Surrogate-model predictions

Compound & Space group & Case & Functional & Remark & Result \\
\hline
α-Al2O3 & - & Cu on Al's site next to N on O's site & estimated HSE06 & - & fixed-charge binding energy for Cu_Al(0) + N_O(0) → Cu_Al–N_O(0) 1.31 eV \\
quartz-type GeO2 & - & substitutional B on the Ge site in the first coordination shell of substitutional Cu on the Ge site & surrogate HSE06 & shallow levels aren't counted & transition level below conduction band (-3/-4) 0.65 eV \\
Cu2O & - & interstitially diffusing Fe, q = 0, cuprite & estimated r2SCAN & - & migration barrier 0.49 eV \\
ZrSiO4 & I41/amd & Ca on Si's site next to Sr on Si's site & ML-predicted HSE06 & - & neutral complex dissociation energy -0.6 eV \\
ZnSe & F-43m & interstitially diffusing P in charge state +3, zinc-blende & ML-estimated r2SCAN & - & kinetic barrier to long-range diffusion 1.09 eV \\
α-quartz SiO2 & - & interstitial F atoms [+1] & surrogate HSE06 & - & kinetic barrier to long-range diffusion 1.68 eV \\
wurtzite ZnO & P63mc & nearest-neighbour pair of Ge on the Zn sublattice and interstitial Li & ML-predicted HSE06 & - & reaction energy gain for Ge_Zn(+2) + Li_i(+1) → Ge_Zn–Li_i(+3) -0.97 eV \\
HfO2 & Pca21 & C_Hf substitutional defect immediately neighbouring Lu occupying one Hf site & estimated HSE06 & shallow levels aren't counted & 0/-1 level below the conduction band minimum 4.88 eV \\
wurtzite GaN & - & Mg occupying one Ga site and a single Na interstitial side by side & ML-predicted HSE06 & - & binding energy of the 0 complex 0.61 eV \\
diamond cubic Si & Fd-3m & Ni interstitial beside interstitial N & ML-HSE06 & shallow levels aren't counted & ε(+1/0) − E_V 0.5 eV \\
zinc-blende InP & - & C on P's site next to Si on P's site & ML-predicted HSE06 & - & binding energy at E_F = mid-gap -0.18 eV \\
bixbyite Y2O3 & - & Si occupying one Y site with a single C interstitial as its nearest neighbour & ML-HSE06 & shallow levels aren't counted & position of the -1/-3 level above the VBM 5.11 eV \\
rhombohedral LaAlO3 & - & complex of a Sb_Al substitution and Ti at a La site & surrogate HSE06 & - & binding energy for E_F pinned at the valence band's top -0.03 eV \\
wurtzite AlN & P63mc & substitutional In on the Al sublattice next to substitutional K on the Al sublattice & ML-predicted HSE06 & - & defect-pair binding energy for In_Al(0) + K_Al(+2) → In_Al–K_Al(+2) -0.06 eV \\
ceria (CeO2) & Fm-3m & tungsten substituting for cerium paired with zinc on the cerium site & surrogate HSE06 & shallow levels aren't counted & location of ε(+3/+2) above the valence band edge 0.42 eV \\
4H-SiC & - & Mg_Si-Li_i complex & estimated HSE06 & - & energy released by the reaction Mg_Si(0) + Li_i(+1) → Mg_Si–Li_i(+1) 0.75 eV \\
monoclinic Ga2O3 & - & Ca_Ga-N_i complex & ML-estimated HSE06 & - & complex binding energy with E_F at the host's own trapped hole's level 0.63 eV \\
Hf0.5Zr0.5O2 in hafnia's polar orthorhombic form, with Hf and Zr in alternate (001) planes & - & As on O's site next to interstitial H & surrogate HSE06 & - & pair binding energy for a Fermi level at the host's own trapped hole's level -0.67 eV \\
ZnS & - & diffusing Ti interstitials carrying total charge +2, zinc-blende & surrogate r2SCAN & - & hopping barrier for long-range diffusion 1.12 eV \\
zinc-blende GaSb & - & Nb_Ga-N_i complex & estimated HSE06 & - & binding energy with the Fermi level at mid-gap 0.31 eV \\
bixbyite In2O3 & - & substitutional Nb on the In sublattice beside C replacing an In atom & surrogate HSE06 & shallow levels aren't counted & location of ε(+2/+1) above the valence band edge 2.53 eV \\
beta-Si3N4 & P63/m & Nb on Si's site next to interstitial vanadium (V, which isn't a vacancy) & ML-predicted DFT-HSE06 & shallow levels aren't counted & transition level above valence band (+3/+2) 1.29 eV \\
monoclinic ZrO2 & - & nearest-neighbor pair of a Co_i interstitial and Ta on the Zr site & ML-predicted HSE06 & shallow levels aren't counted & transition level below conduction band (+3/+2) 2.79 eV \\
bulk hexagonal BN & - & C atom occupying a B site paired with a F atom occupying a N site & ML-HSE06 & - & energy gain upon C_B(+1) + F_N(0) → C_B–F_N(+1) 1.6 eV \\
rutile SnO2 & P42/mnm & one In atom in place of a host Sn atom and one Mg atom in place of a host Sn atom side by side & surrogate HSE06 & - & defect-pair binding energy for In_Sn(0) + Mg_Sn(+1) → In_Sn–Mg_Sn(+1) 0.95 eV \\
CdTe & - & B_Cd with a neighbouring V_Cd [-1], zinc-blende & estimated r2SCAN & - & energy barrier for diffusion (excluding formation) 1.79 eV \\
tetragonal SrTiO3 & - & 1NN complex of the F_i defect with the P_O substitutional defect & estimated HSE06 & - & binding energy with pair and constituents neutral 2.21 eV \\
zinc-blende ZnTe & - & -1 state of H(i) & surrogate r2SCAN & - & migration barrier 0.86 eV \\
2H-MoS2 & P63/mmc & interstitial nickel paired with an O_i interstitial & ML-predicted HSE06 & - & fixed-charge binding energy (q = 0) 0.18 eV \\
Ge-I & - & Ag on Ge's site next to C on Ge's site & surrogate HSE06 & shallow levels aren't counted & 0/-1 charge-state transition energy above the VBM 0.13 eV \\
3C-GaP & - & C_P-W_Ga complex & ML-predicted HSE06 & - & E_B (neutral) 2.07 eV \\
diamond (C) & - & Pt_C-V_C pair & estimated HSE06 & - & binding energy evaluated at mid-gap 9.05 eV \\